Estimates, from a fitted model

# ML-estimated coefficient of thermal conductivity [W/(m K)]; ML-estimated formation enthalpy [eV/atom]
InCoSb: 22.8 -0.12
Mn3V6Si2: 9.8 -0.40
NaAlS$_{2}$: 3.18 -1.5
triclinic Rb$_{4}$BaS$_{3}$ (space group P$\bar{1}$): 1.24 -1.5
WP0.25Ge0.75: 10.2 -0.10
Li$_{3}$Ce$_{2}$Co$_{8}$P$_{31}$: 9.7 -0.60
NaOs2As2: 7.6 -0.18
Sr2Ca3Ti8N14: 4.13 -1.6
Cs$_{3}$CeBr$_{6}$: 0.53 -2.2
Er$_{2}$Nd$_{2}$Ga$_{2}$Si$_{6}$O$_{21}$: 2.57 -3.3
Fe$_{1.77}$Zn$_{0.23}$SiO$_{4}$: 2.81 -2.2
Sc$_{0.6}$Yb$_{1.4}$Si$_{2}$O$_{7}$: 3.93 -3.5
Ca$_{2}$HfO$_{4}$: 4.15 -3.6
YAgSe$_{2}$: 1.00 -1.4
PbMo$_{0.2}$W$_{0.8}$O$_{4}$: 1.30 -1.9
KNa2P: 1.68 -0.46
AgAs2: 3.97 0.01
cubic perovskite SrRbCl₃: 1.32 -2.6
Rb$_{2}$CuBiBr$_{6}$: 0.343 -1.2
La2YNbO7: 1.00 -3.6
NbSi$_{1.2}$Ga$_{0.8}$: 20.9 -0.54
MnAsSe$_{3}$: 3.41 -0.42
CsLuSe$_{2}$: 1.71 -1.9
MnSi$_{2}$: 10.3 -0.28